Machine-learning estimates, not calculations

Calculations on cubic LaPd3 (111) grown on face-centered cubic Ni (100) with ML-r2SCAN+rVV10 yield an ideal work of separation (W_sep) of 3.2 J/m².
Calculations on Fd-3m YNi2(110) on P2/c ZnWO4(010) with ML-r2SCAN+rVV10 (remark: this method failed a lab check: work of separation) yield an ideal work of separation (W_sep) of 1.87 J/m².
Calculations on tetragonal InBi (102) grown on orthorhombic IrGe (001) with ML-r2SCAN+rVV10 yield an ideal work of separation (W_sep) of 1.68 J/m².
Calculations on Pm-3m Ti3AlC(100) on P63/mmc V2GaC(0001) with ML-r2SCAN+rVV10 yield an ideal work of separation (W_sep) of 4.61 J/m².